These calculated values have been blurred a little, so none is exact

approximate HSE06 gives a vacancy–Al defect pair (v_O–Al_Hf) in baddeleyite-type hafnium(IV) oxide a complex binding energy (energy released on pairing) for (Al_Hf-v_O)′ from Al_Hf′ + v_O× of -0.3 eV.